WRhCu2Y2O9 (P2/m), neutral Cu monovacancy, Cu-rich
functional: ML-r2SCAN meta-GGA
energy of formation: 0.40 eV

Mo2SiO7 (P21), neutral O vacancy, O-rich
functional: ML-r2SCAN meta-GGA
energy of formation: 3.83 eV

Nb5Hf11N16 (Cm), neutral N monovacancy, N-rich
functional: ML-r2SCAN meta-GGA
energy of formation: 1.50 eV

TaZr4N5 (I4/mmm), neutral N monovacancy, N-rich
functional: ML-r2SCAN meta-GGA
energy of formation: 1.73 eV

BeZnTe2 (Pmc21), neutral Zn vacancy, Zn-rich
functional: ML-r2SCAN+rVV10
energy of formation: 2.36 eV

W2TaTiC4 (P-3m1), neutral C monovacancy, C-rich
functional: ML-r2SCAN meta-GGA
energy of formation: -0.08 eV

Pu3K5O12 (P-62m), neutral O monovacancy, O-rich
functional: ML-r2SCAN+U
energy of formation: 1.24 eV

Ni4CaSc (F-43m), neutral Ca monovacancy, Ca-rich
functional: ML-r2SCAN meta-GGA
energy of formation: 1.82 eV